Properties predicted by machine learning for materials that may not exist:

## Pd2RhSe4 [R-3m], (10-11) face
ML-RPBE results
ΔE_S (RPBE): 0.24 eV